| crystal | symmetry | method | magnetic moment [μB/atom] |
|---|---|---|---|
| Sn2TaS2 | P63/mmc | ML-r²SCAN+rVV10 | 0.000 |